1. amorphous Sn33Se67: ML-r2SCAN+rVV10 (remark: a learned potential made the glass) ΔE_f -0.26 eV atom⁻¹
2. amorphous Hf81Sc11La8 oxide: ML-r2SCAN+rVV10 (remark: a learned potential made the glass) ΔE_f -3.76 eV atom⁻¹
3. a-YAlPbOx (Y:Al:Pb = 42:37:21): ML-r2SCAN+rVV10 (remark: a learned potential made the glass) ΔE_f -3.17 eV atom⁻¹
4. a-SnInMgOx (Sn:In:Mg = 71:19:10): ML-r2SCAN+rVV10 (remark: a learned potential made the glass) ΔE_f -1.84 eV atom⁻¹
5. a-BiZrNbOx (Bi:Zr:Nb = 39:37:24): ML-r2SCAN+rVV10 (remark: a learned potential made the glass) ΔE_f -2.66 eV atom⁻¹
6. amorphous Ga75Nb18Ni7: ML-r2SCAN meta-GGA (remark: a learned potential made the glass) ΔE_f -0.06 eV atom⁻¹
7. amorphous Co45Zr19Ta25Cu11: ML-r2SCAN meta-GGA (remark: a learned potential made the glass) ΔE_f 0.01 eV atom⁻¹
8. a-Y–N (69 at.% Y and 31 at.% N, density 2.689 g/cm³): ML-r2SCAN+rVV10 (remark: a learned potential made the glass) ΔE_f -0.87 eV atom⁻¹
9. amorphous La39Hf32Si29 oxynitride with 33% N: ML-r2SCAN+rVV10 (remark: a learned potential made the glass) ΔE_f -2.86 eV atom⁻¹
10. a-BSnNaOx (B:Sn:Na = 57:36:7): ML-r2SCAN+rVV10 (remark: a learned potential made the glass) ΔE_f -2.15 eV atom⁻¹
11. amorphous Hf49Y36Si15 oxide: ML-r2SCAN+rVV10 (remark: a learned potential made the glass) ΔE_f -3.68 eV atom⁻¹
12. a-Hf–B–H (13 at.% Hf, 73 at.% B and 14 at.% H, density 2.289 g/cm³): ML-r2SCAN+rVV10 (remark: a learned potential made the glass) ΔE_f -0.12 eV atom⁻¹
13. a-SiCN (atomic ratio Si:C:N = 39:48:13, density 2.896 g/cm³): ML-r2SCAN+rVV10 (remark: a learned potential made the glass) ΔE_f 0.07 eV atom⁻¹
14. a-Ba-Hf-Ta-O-N (cation ratio Ba:Hf:Ta = 38:31:31, N/(N+O) = 0.5): ML-r2SCAN+rVV10 (remark: a learned potential made the glass) ΔE_f -2.33 eV atom⁻¹
15. a-BSiAlZrOx (B:Si:Al:Zr = 30:28:27:15): ML-r2SCAN+rVV10 (remark: a learned potential made the glass) ΔE_f -2.99 eV atom⁻¹
16. a-ZnSiOx (Zn:Si = 89:11): ML-r2SCAN+rVV10 (remark: a learned potential made the glass) ΔE_f -1.77 eV atom⁻¹